Compound & Space group & Functional & Debye temperature θ$_{D}$ [K] \\
\hline
SrNb$_{2}$Ga$_{9}$ & No. 191 & ML-r2SCAN meta-GGA & 331 \\
BiSiP3O11 & I-4m2 & ML-r2SCAN meta-GGA & 472 \\
Rb$_{3}$TlO$_{2}$ & No. 62 & ML-r2SCAN meta-GGA & 170 \\
Mg$_{5}$MnNi$_{24}$As$_{11}$ & No. 166 & ML-r2SCAN meta-GGA & 371 \\
HfNb3P2C2 & P3m1 & ML-r2SCAN meta-GGA & 578 \\
TiPd$_{9}$Al$_{2}$ & No. 189 & ML-r2SCAN meta-GGA & 331 \\
Zn$_{6}$C$_{2}$O$_{2}$N & No. 12 & ML-r2SCAN meta-GGA & 375 \\
Ca$_{3}$Rh$_{2}$Zn$_{4}$ & No. 12 & ML-r2SCAN meta-GGA & 254 \\